A fitted model's guesses for materials that may not exist:

[ML-r²SCAN+rVV10] NiCoTe2(001) surface (space group P-4m2, tetragonal): surface formation energy = 0.2 J m⁻²